Crystal	Symmetry	System	Functional	Remark	Transition level above valence band (0/-1) [eV]
GaAgSe$_2$	I$\bar{4}$2d	Sr-for-Se substitution (Sr$_\text{Se}$)	ML-HSE06	further charges may be stable	1.35
Al$_2$AgAsS$_2$	I$\bar{4}$m2	Ag vacancy defect (Vac$_\text{Ag}$)	ML-r²SCAN+rVV10 with HSE06 band edges	further charges may be stable	0.30
InPO4	Cmcm	Zn on In's site	ML-r²SCAN with HSE06 band edges	further charges may be stable	1.50
SmOF	R-3m	interstitial O	ML-r²SCAN with HSE06 band edges	further charges may be stable; 4f levels left out	2.29
Ti$_2$Sr$_3$O$_7$	I4/mmm	Pd-for-Ti substitution (Pd$_\text{Ti}$)	ML-r²SCAN with HSE06 band edges	further charges may be stable	2.35
AuYGeS$_3$	Cmcm	Nb-for-Au substitution (Nb$_\text{Au}$)	ML-r²SCAN+rVV10 with HSE06 band edges	further charges may be stable	1.11
SiMoS$_4$	P$\bar{6}$m2	As-for-Si substitution (As$_\text{Si}$)	ML-r²SCAN+rVV10 with HSE06 band edges	further charges may be stable	1.05
NbS$_4$	C2/c	Cl-for-S substitution (Cl$_\text{S}$)	ML-DD-RSH-CAM	further charges may be stable	0.57
Pd$_7$MgSe$_{16}$S$_{40}$	I4/mmm	N-for-S substitution (N$_\text{S}$)	ML-r²SCAN+rVV10 with HSE06 band edges	further charges may be stable	0.81
ErNaS$_2$	R$\bar{3}$m	Mo-for-Er substitution (Mo$_\text{Er}$)	ML-HSE06	further charges may be stable; 4f levels left out	2.56
CaGa2O4	P4122	interstitial O	ML-r²SCAN with HSE06 band edges	further charges may be stable	2.93
SrS$_3$	P$\bar{4}$2$_1$m	F-for-S substitution (F$_\text{S}$)	ML-r²SCAN with HSE06 band edges	further charges may be stable	0.90